Learned estimates of DFT results (not first-principles results):

crystal; symmetry; case; theory; remark; result
LiMgPtGe(311) slab; F-43m, no. 216; -; ML-r²SCAN; -; surface energy 0.9 J/m²
CdSnP2; I-42d; In on Cd's site; ML-HSE06; further charges may be stable; transition level above valence band (+1/0) 1.2 eV
crystalline Mg₃Tc on top of ZrO₂, with 7 O/nm² at the interface; -; -; ML-r²SCAN; a learned potential made the glass; unrelaxed work of separation 3.4 J/m²
TiRe on AlGaSb2(110); -; -; ML-r²SCAN; -; interface energy 0.4 J/m²